Estimates for ideal, clean interfaces

## hexagonal Pd₂Ge(101̄0)/cubic Co₂MnSi(110)
ML-estimated r2SCAN+rVV10 results
work per unit area to separate the interface into two free surfaces: 3.26 J/m²

## trigonal Sc₂C(0001)/tetragonal Ta₂Ni(211)
ML-estimated r2SCAN+rVV10 results
work per unit area to separate the interface into two free surfaces: 3.31 J/m²

## cubic MgAu(111)/orthorhombic Pd₃Te₂(110)
ML-estimated r2SCAN+rVV10 results
work per unit area to separate the interface into two free surfaces: 1.99 J/m²

## Chevrel-phase Mo₃Te₄(101̄1)/cubic Mo₃Si(100)
ML-estimated r2SCAN+rVV10 results
work per unit area to separate the interface into two free surfaces: 2.36 J/m²

## hexagonal Ta₅N₆(0001)/bcc K(110)
ML-estimated r2SCAN+rVV10 results
work per unit area to separate the interface into two free surfaces: 1.03 J/m²

## TiSi₂(111) [Fddd]/SiO₂(001) [P4₁2₁2]
ML-estimated r2SCAN+rVV10 results
remark: this method failed a lab check: work of separation
work per unit area to separate the interface into two free surfaces: 1.88 J/m²

## fcc Pd(110)/cubic La₂O₃(110)
ML-estimated r2SCAN+rVV10 results
remark: this method failed a lab check: work of separation
work per unit area to separate the interface into two free surfaces: 1.8 J/m²

## NaTl-type LiGa(100)/orthorhombic SiS₂(010)
ML-estimated r2SCAN+rVV10 results
remark: this method failed a lab check: work of separation
work per unit area to separate the interface into two free surfaces: 0.26 J/m²